C2 Sb1 Sn1 V4 in P-6m2
functional: ML-DFT-r2SCAN
plasma energy ħω_p: 3.74 eV

La1 Rh1 Sr2 in R3m
functional: ML-DFT-r2SCAN
plasma energy ħω_p: 1.92 eV

Pt3 Ti2 in Cmcm
functional: ML-DFT-r2SCAN
plasma energy ħω_p: 3.34 eV

Cu2W3K6 in Cmc21
functional: ML-DFT-r2SCAN
plasma energy ħω_p: 2.23 eV

Ge2 Lu3 Rh9 Sn3 in P-62m
functional: ML-DFT-r2SCAN
plasma energy ħω_p: 2.86 eV

Al9 Mg2 Zr1 in R-3m
functional: ML-DFT-r2SCAN
plasma energy ħω_p: 4.82 eV

Ba2 Ge3 In1 Rh4 in P-4m2
functional: ML-DFT-r2SCAN
plasma energy ħω_p: 3.61 eV

ReNi3Hg2O12 in Fmmm
functional: ML-DFT-r2SCAN
plasma energy ħω_p: 1.69 eV

La2Mg2MoPt6W in P-62m
functional: ML-DFT-r2SCAN
plasma energy ħω_p: 2.78 eV

O1 Y3 in P2_1/m
functional: ML-DFT-r2SCAN
plasma energy ħω_p: 1.68 eV

K2MnU2Se6 in C2/m
functional: ML-r2SCAN+rVV10
plasma energy ħω_p: 0.44 eV

Ag4 Li1 S10 Tl5 in C2/m
functional: ML-r2SCAN+rVV10
plasma energy ħω_p: 1.32 eV

Al5 Ca6 Pd15 Ti10 Zn4 in P-1
functional: ML-DFT-r2SCAN
plasma energy ħω_p: 1.76 eV

Au4 Ca14 Mg2 Pd1 Pt2 in R3m
functional: ML-DFT-r2SCAN
plasma energy ħω_p: 2.27 eV

As14 Mg7 Ni1 Pd31 in P4_2/mnm
functional: ML-DFT-r2SCAN
plasma energy ħω_p (r2SCAN): 2.74 eV

In1 Pd3 Zn2 in P-3m1
functional: ML-r2SCAN, from the Fermi surface
directionally averaged Drude plasma energy: 7.44 eV

Sr3Si9Sn2 in Immm
functional: ML-DFT-r2SCAN
plasma energy ħω_p: 4.01 eV

Ag6 In1 Mg2 in P4_2/mnm
functional: ML-DFT-r2SCAN
plasma energy ħω_p: 6.78 eV

Ba24 Ga3 Rh2 Ru4 in Cm
functional: ML-DFT-r2SCAN
plasma energy ħω_p: 1.10 eV

Cu3 Ni5 in R-3m
functional: ML-DFT-r2SCAN
plasma energy ħω_p: 5.96 eV

Ag5 Al1 F14 Ga4 Hf3 in I4/m
functional: ML-DFT-r2SCAN
plasma energy ħω_p: 2.46 eV

Cr3 Ge2 Rh6 Sn1 in I-4m2
functional: ML-DFT-r2SCAN
plasma energy ħω_p: 2.49 eV

C1 Ga1 Y3 in Imma
functional: ML-DFT-r2SCAN
plasma energy ħω_p: 0.68 eV

As2 In1 P2 Sc12 Sr1 Te6 in P-1
functional: ML-DFT-r2SCAN
plasma energy ħω_p: 2.13 eV

As4 Ca1 Co6 in P-6m2
functional: ML-DFT-r2SCAN
plasma energy ħω_p: 1.78 eV

Mn1 Ni4 P3 Y2 in P-4m2
functional: ML-DFT-r2SCAN
plasma energy ħω_p: 2.37 eV

Au4 Ba3 Pd3 Sn5 Sr6 in Amm2
functional: ML-DFT-r2SCAN
plasma energy ħω_p: 2.44 eV

Ga3 La2 Sc1 in P6_3/mmc
functional: ML-DFT-r2SCAN
plasma energy ħω_p: 2.75 eV

As2 Bi3 P1 Sb6 Te9 in C2
functional: ML-r2SCAN+rVV10
plasma energy ħω_p: 0.84 eV

Ac1 Li2 Pd3 in P6/mmm
functional: ML-DFT-r2SCAN
plasma energy ħω_p: 4.39 eV

Ca4Hf8Cu3Bi6 in R-3m
functional: ML-DFT-r2SCAN
plasma energy ħω_p: 1.98 eV

Al2 Ir1 Y1 in Cmcm
functional: ML-DFT-r2SCAN
plasma energy ħω_p: 4.34 eV